# Output of a DFT surrogate for possibly hypothetical materials

We ran ML-DD-RSH-CAM on an oxygen-site vacancy in cubic Ba<sub>2</sub>MgWO<sub>6</sub> in No. 225 (remark: further charges may be stable) and found that its transition level above valence band (+1/0) is 4.79 eV.